All results below come from a machine-learned surrogate that estimates what the named method would give; none is a calculation or measurement. Some random noise has been added.

With the surrogate HSE06 functional, the incremental binding energy (separate cluster and interstitial minus the combined complex, all neutral) for a complex of one vacancy and three Bi on adjoining lattice sites in Ge with interstitial W attached works out to about 1.1 eV.
Estimated defect-pair binding energy (all species neutral, positive for attraction) for P at a site normally held by Ge and Ca at a site normally held by Ge in adjacent positions in the SiGe (F-43m) lattice (surrogate HSE06): 1.25 eV.
What does surrogate HSE06 give for the pair binding energy of a complex of substitutional La on the Si site and a single Ta interstitial at nearest-neighbour separation in silicon (remark: all defects neutral)? about 2.33 eV.
The entry for Sr(111)/C-ended WC(0001) (tungsten carbide structure) with 4.3 atoms of F per square nanometre between film and substrate (remark: not checked against measurements) records the surrogate r2SCAN work of separation (relaxed, with the impurity staying on whichever surface gives the lower energy) as about 3.8 J/m2.
For the association energy (energy released on pairing, with all species neutral) of one F atom in place of a host S atom in the first coordination shell of a single Ga atom replacing W in monolayer WS2, surrogate HSE06 yields 2.1 eV.
The predicted binding energy (energy released when two neutral defects form a neutral pair) for the Sb_Ga substitutional defect and As substituting for P in adjacent positions in the zinc-blende GaP lattice, using surrogate HSE06, is 0.43 eV.
If you need the interface segregation energy (referenced to the dopant inside the semiconductor, negative if the best interface site attracts it) for a single Te atom replacing Si sitting between the VN film and the Si(111) surface (remark: an idealized interface), surrogate r2SCAN gives about -1.8 eV.
The predicted binding energy (neutral pair relative to its separate neutral parts, positive if bound) for θ-Al2O3 containing La substituting for Al and an extra Ru atom between lattice sites as nearest neighbours, using surrogate HSE06, is 0.6 eV.
